P4/nmm TaMoN(001) on Fm-3m NaCl(110), fit 3
functional: ML-r²SCAN+rVV10 with HSE06 band edges
remark: this method failed a lab check
electron barrier: 1.24 eV

Au(100)/BaTiF$_6$(10$\bar{1}$0)
functional: ML-r²SCAN+rVV10 with HSE06 band edges
remark: this method failed a lab check
electron barrier: 1.01 eV

Pm-3m LiTl(110) on F-43m BN(110)
functional: ML-r²SCAN+rVV10 with HSE06 band edges
remark: this method failed a lab check
electron barrier: 2.43 eV

Ta$_2$Se$_3$(10$\bar{1}$)/SnO(001)
functional: ML-r²SCAN+rVV10 with HSE06 band edges
remark: this method failed a lab check
electron barrier: 0.05 eV

R-3m Sb(0001) on Fm-3m CdO(100), fit 2
functional: ML-r²SCAN+rVV10 with HSE06 band edges
remark: this method failed a lab check
electron barrier: -0.45 eV

Pd$_3$S(001)/PbSe(100)
functional: ML-r²SCAN+rVV10 with HSE06 band edges
remark: this method failed a lab check
electron barrier: 0.05 eV

Pmmn Cu3Al(100) on P4/nmm PrOBr(001)
functional: ML-r²SCAN+rVV10 with HSE06 band edges
remark: this method failed a lab check; 4f levels left out
electron barrier: 2.04 eV

HfN(100)/Bi$_4$Ge$_3$O$_{12}$(110)
functional: ML-r²SCAN+rVV10 with HSE06 band edges
remark: this method failed a lab check
electron barrier: 1.41 eV